Machine-learning estimates for known or invented materials (not calculations):

Within ML-r2SCAN meta-GGA, an amorphous SiO$_2$/HfO$_2$ stack with an oxide layer whose cations are 75% barium and 25% lutetium (remark: a learned potential made the glass; this method failed a lab check; the HfO2 is largely crystalline) is found to have a gate threshold voltage shift of -1.128 V.
Within ML-r²SCAN+rVV10 with HSE06 band edges, the NaYS$_2$(0001)/SnSb$_2$Te$_4$(0001) interface is found to have a valence band offset ΔE$_v$ (positive if lower in SnSb$_2$Te$_4$) of -0.12 eV.
Within ML-r²SCAN+rVV10, ZnBeTe2 (space group Pmn21) is found to have a hole eff. mass of 0.43 mₑ.
Ti on Mn's site in Mn3TiO8 (space group I-42m) was studied in ML-HSE06 hybrid DFT (remark: further charges may be stable), where its (−/0) defect level above the top of the valence band equals 2.50 eV.
Tin substituting for antimony (Sn$_\text{Sb}$) in Ca$_2$Sb$_2$O$_7$ (space group Imma) (in the growth that favours it most) was studied in ML-r²SCAN with HSE06 band edges (remark: further charges may be stable), where its defect formation energy with E$_F$ halfway between the VBM and CBM equals 0.69 eV.
Within ML-HSE06 hybrid DFT, a nickel dopant on a dysprosium site in Dy2ZnS4 (space group Pnma, #62) (remark: further charges may be stable; 4f levels left out) is found to have a (0/+) defect level above the top of the valence band of 0.16 eV.
PtCr$_4$Ta$_5$ (space group P4/mmm) was studied in ML-r2SCAN meta-GGA, where its formation energy per atom equals -0.05 eV atom⁻¹.
The (0001) surface of Be3BN3 (space group P63/mmc) was studied in ML-r2SCAN meta-GGA, where its ionisation energy equals 4.79 eV.
Aea2 Si2CN4(100) on Cmc21 Si2N2O(100) was studied in ML-r²SCAN+rVV10 with HSE06 band edges, where its valence band offset ΔE$_v$ (positive if lower in Si$_2$N$_2$O) equals 0.54 eV.
Within ML-r²SCAN+rVV10 with HSE06 band edges, an interstitial chlorine atom (Cl$_\text{i}$) in In$_3$Sc$_2$YSe$_6$ (space group C2/m) (in the growth that favours it most) (remark: further charges may be stable) is found to have a defect formation energy with E$_F$ halfway between the VBM and CBM of 1.34 eV.
a Ru$_3$Ni gate electrode on amorphous HfO$_2$ was studied in ML-r2SCAN meta-GGA (remark: a learned potential made the glass), where its work of separation with slabs frozen at the interface geometry equals 2.01 J/m².
Within ML-r²SCAN+rVV10 with HSE06 band edges, F-43m AlP(100) on Fm-3m PbS(111) is found to have a valence band offset ΔE$_v$ (positive if lower in PbS) of -0.54 eV.
Within ML-r²SCAN+rVV10 with HSE06 band edges, the MgGeN$_2$(010)/cubic C(111) interface is found to have a valence band offset ΔE$_v$ (positive if lower in C) of -1.18 eV.
Within ML-r²SCAN+rVV10, Sn$_4$PSe$_3$ (space group P2/c) is found to have a formation energy per atom of -0.30 eV atom⁻¹.
Within ML-r2SCAN meta-GGA, ThRb$_2$P$_2$ (space group P$\bar{3}$m1) is found to have a static ε$_r$ of 17.0.
AcInO3 (space group Pnma) was studied in ML-r2SCAN meta-GGA, where its static ε$_r$ equals 22.8.
Within ML-r2SCAN meta-GGA, the (100) La$_2$SrO$_4$ surface (space group C2/m) is found to have an ionisation energy of 4.32 eV.
Within ML-r²SCAN, quasi-harmonic to first order, Co$_3$Ho$_2$Ge$_5$ (space group C2/c) is found to have an α$_V$/3 at 300 K (r2SCAN) of 11.8 ×10⁻⁶ K⁻¹.
Within ML-r2SCAN meta-GGA, a neutral vacant cobalt site (Va$_\text{Co}$) in Co$_2$Y$_{10}$Se$_9$ (space group Pmma) (Co-rich) is found to have an energy of formation of 0.44 eV.
AcP$_3$O$_9$ (space group C2/m) was studied in ML-r²SCAN+U, where its electron effective mass m* equals 0.52 mₑ.
A dilute Se impurity in body-centered tetragonal In was studied in ML-r2SCAN meta-GGA, where its enthalpy of solution from the pure element equals -0.08 eV.
Within ML-r2SCAN meta-GGA, GaTi$_2$B$_6$ (space group R$\bar{3}$m) is found to have a K$_0$ of 217 GPa.
the (100) Cu$_6$Sr$_5$O$_8$ surface (space group Im$\bar{3}$m) was studied in ML-r2SCAN meta-GGA, where its ionisation energy equals 3.30 eV.
Within ML-r²SCAN+rVV10, UCl3Au (space group C2/m) is found to have an electron effective mass m* of 4.1 mₑ.
Within ML-r2SCAN meta-GGA, Zn$_{17}$Zr$_2$ (space group R$\bar{3}$m) is found to have an electron-phonon resistivity at 300 K of 19.5 uOhm cm.
Within ML-r²SCAN+U and HSE06, CsBaCoF6 (space group F-43m) is found to have a static ε$_r$ of 8.7.
Within ML-HSE06 hybrid DFT, C$_9$H$_9$Br$_3$N$_2$O$_3$ (space group P$\bar{1}$) is found to have a predicted bandgap energy of 3.78 eV.
the (0001) Hf$_3$ScN surface (space group P3m1) was studied in ML-r2SCAN meta-GGA, where its surface energy σ equals 1.79 J/m².
Within ML-r²SCAN+rVV10, AuO2H4Te (space group P21) is found to have an electron effective mass m* of 0.64 mₑ.
amorphous Sn24Se76 was studied in ML-r²SCAN+rVV10 (remark: a learned potential made the glass), where its density equals 4.74 g/cm3.
the ZrGe$_2$(021)/CsPbCl$_3$(110) interface was studied in ML-r²SCAN+rVV10 with HSE06 band edges (remark: this method failed a lab check), where its Φ$_{Bn}$ equals 0.72 eV.
Within ML-r²SCAN+rVV10 with HSE06 band edges, R-3m KYS2(0001) on R-3c AlF3(0001) is found to have a valence band offset ΔE$_v$ (positive if lower in AlF$_3$) of 7.04 eV.